Estimates for ideal, clean interfaces

Nb5Ge3(110) [I4/mcm]/Zn(10-10) [P63/mmc] junction; estimated r²SCAN+rVV10; work of separation: 3.06 J/m^2
MoN(11-20) [P63mc]/Pt(111) [Fm-3m] junction; estimated r²SCAN+rVV10; work of separation: 3.89 J/m^2
LaGa2(10-12) [P6/mmm]/Cu3Sn(001) [Pmmn] junction; estimated r²SCAN+rVV10; work of separation: 1.98 J/m^2
LaNbO4(22-1) [C2/c]/ZnWO4(110) [P2/c] junction; estimated r²SCAN+rVV10; work of separation: 1.21 J/m^2
Ti2N(210) [P42/mnm]/NiSi2(110) [Fm-3m] junction; estimated r²SCAN+rVV10; work of separation: 3.28 J/m^2
Pd(110) [Fm-3m]/TiSi(110) [Pnma] junction; estimated r²SCAN+rVV10; work of separation: 3.94 J/m^2
Pm-3m LuMg(100) on Im-3 IrAs3(100); estimated r²SCAN+rVV10 (remark: this method failed a lab check: work of separation); work of separation: 3.79 J/m^2
Pm-3n Nb3Sn(100) on C2/m TaSb2(001); estimated r²SCAN+rVV10; work of separation: 3.41 J/m^2
Ru(0001) coating on sinoite-structured Si2N2O(110); estimated r²SCAN+rVV10 (remark: this method failed its lab check); work of separation: 2.14 J/m^2
Pm-3n W(111) on P63/mmc Pr(0001); estimated r²SCAN+rVV10; work of separation: 3.6 J/m^2
Pm-3n W(110) on Fm-3m Rb2Te(110); estimated r²SCAN+rVV10 (remark: this method failed a lab check: work of separation); work of separation: 1.08 J/m^2
R-3m CuRhO2(10-14) on F-43m SiC(110); estimated r²SCAN+rVV10; work of separation: 4.08 J/m^2
Co2FeGa(100) [Fm-3m]/Mn2Au(001) [I4/mmm] junction; estimated r²SCAN+rVV10; work of separation: 3.76 J/m^2
HfO2(001) [P42/nmc]/MgSiN2(010) [Pna21] junction; estimated r²SCAN+rVV10; work of separation: 3.05 J/m^2
Ta(110) [Im-3m]/SrH2(100) [Pnma] junction; estimated r²SCAN+rVV10 (remark: this method failed a lab check: work of separation); work of separation: 1.8 J/m^2
Nb(100) [Im-3m]/MgSe(100) [Fm-3m] junction; estimated r²SCAN+rVV10 (remark: this method failed a lab check: work of separation); work of separation: 1.73 J/m^2